Values estimated by a neural network for possibly hypothetical materials.

formula; space group; method; VBM depth below vacuum [eV]
Na2ZnGeS4 (010) surface; Pc; ML-r2SCAN+D4; 5.87